ML-r2SCAN+rVV10 with HSE06 band edges gives an orthorhombic NiSi (111)/orthorhombic PbZrO₃ (001) Schottky contact (remark: this method failed a lab check) an n-type Schottky barrier height of 0.83 eV. ML-r2SCAN meta-GGA gives the PtBi₂/diamond (110) interface an interface energy per unit area of 4.62 J m⁻². ML-r2SCAN meta-GGA gives the CrP₂/diamond (001) interface an interface energy per unit area of 4.12 J m⁻². ML-r2SCAN meta-GGA predicts that Sr₅PtIn₂ (Pbam) has an intraband plasma frequency of 2.00 eV.